These notes report only estimates from a machine-learned model of what the named methods would give, not calculations or measurements. Some random noise has been added.

Applied to W incorporated on the La sublattice neighboring Br incorporated on the O sublattice in A-lanthana, ML-predicted DFT-HSE06 gives the pair binding energy for neutral pair from neutral constituents (> 0 is attractive) as 0.39 eV.
This section concerns the rhenium–strontium complex (Re_Ce–Sr_Ce) in ceria (CeO₂) (Fm3̄m, No. 225), whose binding energy (> 0 is attractive) for neutral pair from neutral constituents in ML-predicted DFT-HSE06 is about 1.22 eV.
In this work, the pairing energy (neutral pair from neutral constituents, positive means attraction) for a defect pair of substitutional Au on the Al site and substitutional O on the N site in aluminum nitride (AlN) at the ML-predicted DFT-HSE06 level is 4.8 eV.
The ML-predicted DFT-HSE06 number for the neutral binding energy (referenced to the two isolated neutral defects, positive if pairing is favoured) of the nearest-neighbour configuration of the titanium adatom and the vanadium adatom in ML molybdenum diselenide is 2.69 eV.
Density functional theory with ML-predicted DFT-HSE06 puts the association energy for neutral pair from neutral constituents (positive = bound) for the complex formed by a H interstitial defect and Sr at the Hf position in monoclinic hafnium oxide (P2₁/c) at 5.2 eV.
The ML-predicted DFT-HSE06 value of the binding energy (positive if they attract) (between neutral defects) for an indium–nickel defect pair (In_Si–Ni_Si) in 4H-silicon carbide (P6₃mc) is about 0.6 eV.
Modelling an extra niobium atom on the monolayer directly beside the lithium adatom in ML molybdenum disulfide with ML-predicted DFT-HSE06, one finds that the neutral-pair binding energy is 1.94 eV.
Turning to a Na–Ge defect pair (Na_i–Ge_Cd) in cubic cadmium telluride, the ML-predicted DFT-HSE06 pairing energy (neutral pair from neutral constituents, positive = bound) amounts to about 0.4 eV.
Note that the ML-predicted DFT-HSE06 binding energy of the complex (positive = bound) for neutral defects for the (Bi(O)–Sn(Al)) defect complex in alpha-alumina (R3̄c) is about 4.21 eV.
Within ML-predicted DFT-HSE06, the binding energy (positive if they attract) (between neutral defects) for a Bi_C-Bᵢ pair in 4H-SiC (P6₃mc, No. 186) comes to 0.2 eV.
When a defect pair of vanadium substituting for aluminum and bromine substituting for oxygen in rhombohedral lanthanum aluminate (R-3c) is treated with ML-predicted DFT-HSE06, the binding energy of the complex (neutral defects, energy cost of separating the pair) is about -0.2 eV.
Density functional theory with ML-predicted DFT-HSE06 puts the binding energy (positive if they attract) (between neutral defects) for a tellurium atom occupying an oxygen lattice site next to a vanadium atom occupying a silicon lattice site in zircon-type ZrSiO₄ at 0.2 eV.
Within the ML-predicted DFT-HSE06 approximation, the pairing energy for neutral pair from neutral constituents (> 0 is attractive) for the vacancy-gold pair ($\mathrm{V_{S}}$–$\mathrm{Au_{i}}$) in 2H-WS$_2$ takes the value 2.41 eV.
For the binding energy E_b (positive means attraction) for neutral pair from neutral constituents of a Sc(i)-Co(B) pair in c-BN, ML-predicted DFT-HSE06 yields about 4.4 eV.
Q: What is the ML-predicted DFT-HSE06 binding energy (positive means attraction) for neutral pair from neutral constituents for the vacancy–Fe complex (V_{In}–Feᵢ) in IGZO (P2/m, an ordered alloy)? A: about 7.60 eV.
